ML-DFT-r2SCAN predicts that K₄Be₃(PO₄)₃Cl (P-43n, #218) has a static permittivity of 5.64.

ML-r2SCANh predicts that LaScAl6O12 (Cc) has a static permittivity of 13.1.